| formula | functional | remark | result |
|---|---|---|---|
| amorphous 41.2CaO–41.2ZrO2–17.6Ta2O5 (mol%) | ML-r2SCAN+rVV10 | a learned potential made the glass | mass density ρm 5.67 g/cm^3 |
| amorphous Nb0.7Cr0.3O2.2 on 4H-SiC | ML-r2SCAN with hybrid band edges | a learned potential made the glass; this method failed a lab check | electron barrier from 4H-SiC into Nb0.7Cr0.3O2.2 -0.18 eV |